# Predictions of a model fitted to DFT for known or invented materials (not simulated directly)

When amorphous Ba10Sb47Te43 is calculated with ML-r²SCAN with HSE06's shift (remark: a learned potential made the glass; this method failed a lab check), the estimated Tauc gap is 0.63 eV.
When 60Lu<sub>2</sub>O<sub>3</sub>–22.4TiO<sub>2</sub>–17.6SiO<sub>2</sub> glass (mol%) is calculated with ML-r²SCAN with HSE06's shift (remark: a learned potential made the glass; this method failed a lab check), the estimated Tauc gap is 4.45 eV.
When Ba<sub>0.48</sub>Bi<sub>0.27</sub>Hf<sub>0.25</sub>O<sub>0.843</sub>N<sub>0.361</sub> glass is calculated with ML-r²SCAN with HSE06's shift (remark: a learned potential made the glass; this method failed a lab check), the estimated Tauc gap is 2.84 eV.
When B<sub>9</sub>Te<sub>75</sub>Se<sub>16</sub> glass is calculated with ML-r²SCAN with HSE06's shift (remark: a learned potential made the glass; this method failed a lab check), the estimated Tauc gap is 0.66 eV.
When 66Na<sub>2</sub>O–20Bi<sub>2</sub>O<sub>3</sub>–7Al<sub>2</sub>O<sub>3</sub>–7Ta<sub>2</sub>O<sub>5</sub> glass (mol%) is calculated with ML-r²SCAN with HSE06's shift (remark: a learned potential made the glass; this method failed a lab check), the estimated Tauc gap is 3.43 eV.
When 81SnO<sub>2</sub>–19Al<sub>2</sub>O<sub>3</sub> glass (mol%) is calculated with ML-r²SCAN with HSE06's shift (remark: a learned potential made the glass; this method failed a lab check), the estimated Tauc gap is 2.71 eV.
We ran ML-r²SCAN with HSE06's shift on Hf<sub>0.77</sub>Ti<sub>0.23</sub>O<sub>0.979</sub>N<sub>0.68</sub> glass (remark: a learned potential made the glass; this method failed a lab check) and found that its estimated Tauc gap is 3.16 eV.
When amorphous Ga25S63Te12 is calculated with ML-r²SCAN with HSE06's shift (remark: a learned potential made the glass; this method failed a lab check), the estimated Tauc gap is 1.31 eV.
When amorphous Al57Si34P9 oxide is calculated with ML-r²SCAN with HSE06's shift (remark: a learned potential made the glass; this method failed a lab check), the estimated Tauc gap is 6.34 eV.
When amorphous Co47Y28Al25 oxide is calculated with ML-r²SCAN with HSE06's shift (remark: a learned potential made the glass; this method failed a lab check), the estimated Tauc gap is 4.07 eV.
When amorphous Si79Nb21 oxide is calculated with ML-r²SCAN with HSE06's shift (remark: a learned potential made the glass; this method failed a lab check), the estimated Tauc gap is 5.00 eV.
We ran ML-r²SCAN with HSE06's shift on amorphous Si86Ta10Se4 oxide (remark: a learned potential made the glass; this method failed a lab check) and found that its estimated Tauc gap is 5.76 eV.
We ran ML-r²SCAN with HSE06's shift on 72SiO<sub>2</sub>–14.3Al<sub>2</sub>O<sub>3</sub>–13.7ZnO glass (mol%) (remark: a learned potential made the glass; this method failed a lab check) and found that its estimated Tauc gap is 5.51 eV.
We ran ML-r²SCAN with HSE06's shift on B<sub>0.55</sub>Al<sub>0.31</sub>Si<sub>0.14</sub>O<sub>0.705</sub>N<sub>0.577</sub> glass (remark: a learned potential made the glass; this method failed a lab check) and found that its estimated Tauc gap is 5.02 eV.
When As<sub>39</sub>Ag<sub>3</sub>Te<sub>58</sub> glass is calculated with ML-r²SCAN with HSE06's shift (remark: a learned potential made the glass; this method failed a lab check), the estimated Tauc gap is 0.58 eV.
When Zn<sub>0.66</sub>Si<sub>0.34</sub>O<sub>0.975</sub>N<sub>0.244</sub> glass is calculated with ML-r²SCAN with HSE06's shift (remark: a learned potential made the glass; this method failed a lab check), the estimated Tauc gap is 3.25 eV.
We ran ML-r²SCAN with HSE06's shift on amorphous Ti76Ga12La9Hf3 oxide (remark: a learned potential made the glass; this method failed a lab check) and found that its estimated Tauc gap is 4.12 eV.
We ran ML-r²SCAN with HSE06's shift on amorphous Ti80La20 oxide (remark: a learned potential made the glass; this method failed a lab check) and found that its estimated Tauc gap is 4.17 eV.
When 61.1SiO<sub>2</sub>–14.4Al<sub>2</sub>O<sub>3</sub>–19.2ZrO<sub>2</sub>–5.4Y<sub>2</sub>O<sub>3</sub> glass (mol%) is calculated with ML-r²SCAN with HSE06's shift (remark: a learned potential made the glass; this method failed a lab check), the estimated Tauc gap is 5.84 eV.
When 78.8HfO<sub>2</sub>–10.3Nb<sub>2</sub>O<sub>5</sub>–7.9La<sub>2</sub>O<sub>3</sub>–3Y<sub>2</sub>O<sub>3</sub> glass (mol%) is calculated with ML-r²SCAN with HSE06's shift (remark: a learned potential made the glass; this method failed a lab check), the estimated Tauc gap is 4.53 eV.
We ran ML-r²SCAN with HSE06's shift on 84.4SiO<sub>2</sub>–13.9Y<sub>2</sub>O<sub>3</sub>–1.7B<sub>2</sub>O<sub>3</sub> glass (mol%) (remark: a learned potential made the glass; this method failed a lab check) and found that its estimated Tauc gap is 6.62 eV.
When 62.9Nb<sub>2</sub>O<sub>5</sub>–27.6TiO<sub>2</sub>–5.2Al<sub>2</sub>O<sub>3</sub>–4.3Ta<sub>2</sub>O<sub>5</sub> glass (mol%) is calculated with ML-r²SCAN with HSE06's shift (remark: a learned potential made the glass; this method failed a lab check), the estimated Tauc gap is 4.16 eV.
We ran ML-r²SCAN with HSE06's shift on 46.1PbO–21.2Ta<sub>2</sub>O<sub>5</sub>–32.7HfO<sub>2</sub> glass (mol%) (remark: a learned potential made the glass; this method failed a lab check) and found that its estimated Tauc gap is 3.92 eV.
We ran ML-r²SCAN with HSE06's shift on 90.4ZrO<sub>2</sub>–6.4Al<sub>2</sub>O<sub>3</sub>–3.2MgO glass (mol%) (remark: a learned potential made the glass; this method failed a lab check) and found that its estimated Tauc gap is 5.16 eV.
When amorphous Ta76Al13Ti11 oxide is calculated with ML-r²SCAN with HSE06's shift (remark: a learned potential made the glass; this method failed a lab check), the estimated Tauc gap is 4.54 eV.
We ran ML-r²SCAN with HSE06's shift on W<sub>12</sub>As<sub>26</sub>Te<sub>62</sub> glass (remark: a learned potential made the glass; this method failed a lab check) and found that its estimated Tauc gap is 0.79 eV.
When 42.9TiO<sub>2</sub>–30.5HfO<sub>2</sub>–13Lu<sub>2</sub>O<sub>3</sub>–13.6SiO<sub>2</sub> glass (mol%) is calculated with ML-r²SCAN with HSE06's shift (remark: a learned potential made the glass; this method failed a lab check), the estimated Tauc gap is 4.35 eV.
When amorphous Hf38W33Se22Ti7 oxide is calculated with ML-r²SCAN with HSE06's shift (remark: a learned potential made the glass; this method failed a lab check), the estimated Tauc gap is 4.15 eV.
When 76.8ZrO<sub>2</sub>–17.9ZnO–5.3La<sub>2</sub>O<sub>3</sub> glass (mol%) is calculated with ML-r²SCAN with HSE06's shift (remark: a learned potential made the glass; this method failed a lab check), the estimated Tauc gap is 5.11 eV.
We ran ML-r²SCAN with HSE06's shift on 93TiO<sub>2</sub>–7Al<sub>2</sub>O<sub>3</sub> glass (mol%) (remark: a learned potential made the glass; this method failed a lab check) and found that its estimated Tauc gap is 4.03 eV.
When amorphous Mg48Fe32Al20 oxynitride with 53% N is calculated with ML-r²SCAN with HSE06's shift (remark: a learned potential made the glass; this method failed a lab check), the estimated Tauc gap is 3.16 eV.
We ran ML-r²SCAN with HSE06's shift on amorphous Nb74Zr26 oxide (remark: a learned potential made the glass; this method failed a lab check) and found that its estimated Tauc gap is 4.22 eV.